Within ML-r²SCAN+rVV10, Ni₃P(110) on top of Pt(100) (remark: this method failed a lab check) is found to have a work of separation (WoS) of 3.67 J/m2.
Within ML-r²SCAN+rVV10, SiC(110) [F4̄3m] on top of GaSe(0001) [P6₃/mmc] (remark: this method failed a lab check) is found to have a work of separation (WoS) of 0.29 J/m2.
Within ML-r²SCAN+rVV10, P42/mnm IrO2(110) on P63/mmc BN(0001) (remark: this method failed a lab check) is found to have a work of separation (WoS) of 0.44 J/m2.
FeAl₆(100) on top of RbYS₂(101̄4) was studied in ML-r²SCAN+rVV10 (remark: this method failed a lab check), where its work of separation (WoS) equals 0.80 J/m2.
Si(110) on top of Lu₂Si₂O₇(110) was studied in ML-r²SCAN+rVV10 (remark: this method failed a lab check), where its work of separation (WoS) equals 1.15 J/m2.
LaBi(100) on top of NaF(100) was studied in ML-r²SCAN+rVV10 (remark: this method failed a lab check), where its work of separation (WoS) equals 0.39 J/m2.
MgBr₂(0001) on top of IrP₃(100) was studied in ML-r²SCAN+rVV10 (remark: this method failed a lab check), where its work of separation (WoS) equals 0.19 J/m2.
Within ML-r²SCAN+rVV10, CoAl(110) on top of CaAg(010) (remark: this method failed a lab check) is found to have a work of separation (WoS) of 2.01 J/m2.
Within ML-r²SCAN+rVV10, In(101) on top of Fe(110) (remark: this method failed a lab check) is found to have a work of separation (WoS) of 2.55 J/m2.
Si₃Ge(112) [diamond structure (110)] on top of AlInAs₂(100) [zincblende (110)] was studied in ML-r²SCAN+rVV10 (remark: this method failed a lab check), where its work of separation (WoS) equals 2.15 J/m2.
Cu(100) on top of KN₃(001) was studied in ML-r²SCAN+rVV10 (remark: this method failed a lab check), where its work of separation (WoS) equals 0.63 J/m2.
Within ML-r²SCAN+rVV10, KI(100) on top of hexagonal MoS₂(0001) (remark: this method failed a lab check) is found to have a work of separation (WoS) of 0.23 J/m2.
Within ML-r²SCAN+rVV10, Fm-3m Pd(100) on R-3m NaN3(01-12) (remark: this method failed a lab check) is found to have a work of separation (WoS) of 0.64 J/m2.
InGaAs₂(112) [zincblende (110)] on top of AlSb(110) was studied in ML-r²SCAN+rVV10 (remark: this method failed a lab check), where its work of separation (WoS) equals 1.26 J/m2.
YVO₄(100) on top of HfGeO₄(112), coincidence cell 2 was studied in ML-r²SCAN+rVV10 (remark: this method failed a lab check), where its work of separation (WoS) equals 1.75 J/m2.
Within ML-r²SCAN+rVV10, ZnWO₄(010) on top of Ta₂O₅(110) (remark: this method failed a lab check) is found to have a work of separation (WoS) of 1.08 J/m2.
Ta₂O₅(100) on top of ZnSnP₂(110) was studied in ML-r²SCAN+rVV10 (remark: this method failed a lab check), where its work of separation (WoS) equals 0.59 J/m2.
I41/a CaZnF4(112) on I4/mmm In(101) was studied in ML-r²SCAN+rVV10 (remark: this method failed a lab check), where its work of separation (WoS) equals 0.62 J/m2.
Within ML-r²SCAN+rVV10, Pm-3m VTc(110) on F-43m BAs(110) (remark: this method failed a lab check) is found to have a work of separation (WoS) of 3.43 J/m2.
Within ML-r²SCAN+rVV10, HoAs(100) on top of ZrGe₂(001), coincidence cell 3 (remark: this method failed a lab check) is found to have a work of separation (WoS) of 1.18 J/m2.
Within ML-r²SCAN+rVV10, ZrGe(010) on top of Hf₂S(101̄0) (remark: this method failed a lab check) is found to have a work of separation (WoS) of 2.34 J/m2.
P42/nmc ZrO2(101) on F-43m InP(100) was studied in ML-r²SCAN+rVV10 (remark: this method failed a lab check), where its work of separation (WoS) equals 0.80 J/m2.
Within ML-r²SCAN+rVV10, NbTe₂(201̄) on top of cubic LaAlO₃(110) (remark: this method failed a lab check) is found to have a work of separation (WoS) of 0.38 J/m2.
Within ML-r²SCAN+rVV10, RuSb₂(010) on top of NbTe₂(201̄) (remark: this method failed a lab check) is found to have a work of separation (WoS) of 0.53 J/m2.
Within ML-r²SCAN+rVV10, BiGaO₃(100) on top of cubic TaN(100) (remark: this method failed a lab check) is found to have a work of separation (WoS) of 2.24 J/m2.
P63/mmc Nb2AlC(0001) on R-3m KLaTe2(01-12) was studied in ML-r²SCAN+rVV10 (remark: this method failed a lab check), where its work of separation (WoS) equals 1.60 J/m2.
Cs₂TeBr₆(100) on top of NaCl(100) was studied in ML-r²SCAN+rVV10 (remark: this method failed a lab check), where its work of separation (WoS) equals 0.15 J/m2.
Within ML-r²SCAN+rVV10, SiC(110) [F4̄3m] on top of CaTiO₃(100), coincidence cell 3 (remark: this method failed a lab check) is found to have a work of separation (WoS) of 2.65 J/m2.
Ta(111) on top of AlTi₄N₃(0001) was studied in ML-r²SCAN+rVV10 (remark: this method failed a lab check), where its work of separation (WoS) equals 4.09 J/m2.
Fm-3m HgF2(111) on Fm-3m NdS(100) was studied in ML-r²SCAN+rVV10 (remark: this method failed a lab check), where its work of separation (WoS) equals 3.30 J/m2.
Ca₂Ge(011) on top of cubic C(111), coincidence cell 2 was studied in ML-r²SCAN+rVV10 (remark: this method failed a lab check), where its work of separation (WoS) equals 3.20 J/m2.
Within ML-r²SCAN+rVV10, NbO(100) on top of LaAsTe(001) (remark: this method failed a lab check) is found to have a work of separation (WoS) of 2.03 J/m2.